the junction between AlSb and Al0.25Ga0.75P0.0625Sb0.9375 (substrate: InAs0.75P0.25(001)) was studied in ML-HSE06 + SOC (remark: this method failed a lab check), where its CBM of Al0.25Ga0.75P0.0625Sb0.9375 relative to AlSb equals -0.1 eV.

Within ML-r2SCAN meta-GGA, monoclinic Bi8Te6Mo6Au5 (space group P2_1/m) is found to have a mean linear CTE at 300 K of 12 ×10⁻⁶ K⁻¹.

Within ML-r2SCAN+rVV10, the Cr(110)–La2SiO5(−101) (X1 oxyorthosilicate structure) interface (remark: this method failed a lab check) is found to have a work of interfacial separation per unit area of 1.5 J/m².

Within ML-r2SCAN+U, BaLaGePtO6 (space group P3) (at 300 K) is found to have an isotopically pure lattice thermal conductivity of 2.6 W/m·K.

Within ML-r2SCAN meta-GGA, tetragonal ZnIr2Fe (space group P4/mmm) is found to have a bulk modulus B0 of 245 GPa.

trigonal Ti2ZrSr3O9 (space group P-3m1) was studied in ML-r2SCAN meta-GGA, where its valence-band hole effective mass equals 2.0 m0.

Within ML-r2SCAN meta-GGA, amorphous Si–Al–Zn–O (24.5 at.% Si, 6.8 at.% Al, 4.7 at.% Zn and 64 at.% O) (remark: a learned potential made the glass) is found to have a static dielectric constant ε0 of 5.1.

trigonal B3AsP2 (space group P3m1) was studied in ML-r2SCAN meta-GGA, where its low-frequency dielectric constant equals 9.

Within ML-r2SCAN+rVV10, the (100) triclinic Os2As2TeSe surface (space group P-1) is found to have an E_vac − E_VBM of 5.1 eV.

Within ML-r2SCAN meta-GGA, Sn and Zn on each other's sites in SrZn2Sn2 (space group I4/mmm) (charge: 0) is found to have an energy cost of swapping two nearby atoms of 0.7 eV.

the (110) triclinic FeLiPO4 surface (space group P-1) (from the bulk band edges) was studied in ML-r2SCAN+U, where its E_vac − E_VBM equals 5.4 eV.

the (100) monoclinic C22F14 surface (space group C2/m) (from the bulk band edges) was studied in ML-r2SCAN+rVV10, where its E_vac − E_VBM equals 6.6 eV.

Within ML-r2SCAN with HSE06 band edges, CaGe on AlSb(110) (remark: this method failed a lab check) is found to have an Ec − EF at the interface of 0.8 eV.

NiCoCrNbO6 (space group R3) was studied in ML-r2SCAN+rVV10, where its predicted energy gap equals 1.2 eV.

Within ML-r2SCAN+rVV10, amorphous Hf–Si–Al–O (17.7 at.% Hf, 12.2 at.% Si, 4.1 at.% Al and 66 at.% O) (remark: a learned potential made the glass) is found to have an elastic modulus of 109 GPa.

the junction between AgNbO3 and LaAl0.5Sc0.5O3 (substrate: SrZr0.75Sn0.25O3(001)) was studied in an ML model of a dielectric-dependent hybrid + SOC (remark: this method failed a lab check), where its VBM of AgNbO3 relative to LaAl0.5Sc0.5O3 equals 0.8 eV.